TlSbS₂(10-11) (R-3m), from the bulk band edges | ML-HSE06 | electron affinity: 3.82 eV
Li2ZrGeS4 (P2/m), (11-1) surface, from the bulk band edges | ML-r²SCAN+rVV10 | electron affinity: 4.44 eV
AlHfBO₅(100) (P4/nmm), from the bulk band edges | ML-HSE06 | electron affinity: 1.65 eV
Ca₃Mn₂O₈(0001) (R-3m), from the bulk band edges | ML-HSE06 | electron affinity: 1.46 eV